Surrogate-model predictions for known or invented materials (not first-principles results)

- tetragonal Pr2O2Te(102) with a hexagonal NbSe2(0001) overlayer: ML-r2SCAN+rVV10 (remark: this method failed a lab check) ideal work of separation (W_sep) 0.69 J/m²
- cubic BP(110) with a C-type Ho2O3(110) overlayer: ML-r2SCAN+rVV10 (remark: this method failed a lab check) ideal work of separation (W_sep) 1.29 J/m²
- hexagonal ZnO(0001)A with a cubic Si(111) overlayer: ML-r2SCAN+rVV10 (remark: this method failed a lab check) ideal work of separation (W_sep) 2.79 J/m²
- cubic PbSe(100) with a cubic Pd3Sn(110) overlayer: ML-r2SCAN+rVV10 (remark: this method failed a lab check) ideal work of separation (W_sep) 1.65 J/m²
- R-3m Ca2AsI(10-11) on Fm-3m Cu(100), fit 4: ML-r2SCAN+rVV10 (remark: this method failed a lab check) ideal work of separation (W_sep) 1.11 J/m²
- cubic FeNi3(110) with an orthorhombic LaFeO3(100) overlayer: ML-r2SCAN+rVV10 (remark: this method failed a lab check) ideal work of separation (W_sep) 2.26 J/m²
- orthorhombic ZrGe2(010) with an orthorhombic HfSi(001) overlayer: ML-r2SCAN+rVV10 (remark: this method failed a lab check) ideal work of separation (W_sep) 2.81 J/m²
- cubic SrTe(100) with a hexagonal ScB2(0001) overlayer: ML-r2SCAN+rVV10 (remark: this method failed a lab check) ideal work of separation (W_sep) 1.16 J/m²
- LiTaSe3(11-20) (R3c) with a cubic Sc2O3(100) overlayer: ML-r2SCAN+rVV10 (remark: this method failed a lab check) ideal work of separation (W_sep) 1.25 J/m²
- cubic SrTiO3(100) with a hexagonal YB2(11-20) overlayer: ML-r2SCAN+rVV10 (remark: this method failed a lab check) ideal work of separation (W_sep) 2.36 J/m²
- Im-3m Na(110) on P-3m1 Sb2Te(0001): ML-r2SCAN+rVV10 (remark: this method failed a lab check) ideal work of separation (W_sep) 0.82 J/m²
- P63/mmc AgCoO2(10-10) on I4/m Nb5Te4(110), fit 3: ML-r2SCAN+rVV10 (remark: this method failed a lab check) ideal work of separation (W_sep) 0.96 J/m²
- B1 NaI(100) with a tetragonal KGa3(110) overlayer, lattice match 3: ML-r2SCAN+rVV10 (remark: this method failed a lab check) ideal work of separation (W_sep) 0.29 J/m²
- tetragonal HfO2(001) with a rhombohedral Ga2O3(0001) overlayer, lattice match 2: ML-r2SCAN+rVV10 (remark: this method failed a lab check) ideal work of separation (W_sep) 1.22 J/m²
- cubic RbI(100) with an antifluorite Na2O(111) overlayer: ML-r2SCAN+rVV10 (remark: this method failed a lab check) ideal work of separation (W_sep) 0.19 J/m²
- Pna21 BiInO3(010) on I4/mcm KInTe2(110), fit 2: ML-r2SCAN+rVV10 (remark: this method failed a lab check) ideal work of separation (W_sep) 0.47 J/m²